Rough figures, taken from calculations and perturbed at random

At the approximate r2SCAN level, interstitially diffusing N, q = -1 in GaP (zinc-blende) shows a kinetic barrier to long-range diffusion (in all three dimensions) of 1.79 eV.

According to approximate HSE06, Hf migration by the interstitial mechanism in Y2O3 [Ia-3] (bixbyite, charge +4) (remark: r2SCAN's barrier changed by -0.49 eV from the smaller supercell to the larger, so it may not be converged in the cell's size; In r2SCAN a form with the displaced host atom further from the guest, or the host further rearranged, lies up to 0.4 eV below the lowest compact form) has a hopping barrier for long-range diffusion (in all three dimensions) of 2.07 eV.

At the approximate r2SCAN level, the +2 state of diffusing Ti interstitials in InP [F-43m] (zinc-blende, unpaired electrons: 2) shows a migration barrier (in all three dimensions) of 1.08 eV.

According to approximate r2SCAN, the interstitial Ga atom with charge +3 in rock-salt MgO has an energy barrier for diffusion (excluding formation) (in all three dimensions) of 0.54 eV.

According to approximate HSE06, Sn migration by the interstitial mechanism in HfSiO4 [I41/amd] (zircon-type, charge 0) (remark: The lowest form's or the saddle's largest moves, in the smaller cell and then in HSE06, add up to over 0.8 Å, so HSE06's value is less sure) has a kinetic barrier to long-range diffusion (along [0 0 1]) of 0.48 eV.

At the approximate r2SCAN level, the interstitial H atom with charge +1 in ZrSiO4 [I41/amd] (zircon-type) shows a migration barrier (along [0 0 1]) of 0.51 eV.

According to approximate r2SCAN, the Ga_Zr–V_Zr complex in rock-salt ZrN (remark: The lowest form has the vacancy as far from the guest as the definition allows, so they may repel, and be kept together only by the definition) has an activation energy for migration (in all three dimensions) of 3.84 eV.

At the approximate r2SCAN level, the 0 state of He in interstitial configuration in GaSb [F-43m] (zinc-blende) shows a rate-limiting migration barrier (in all three dimensions) of 0.5 eV.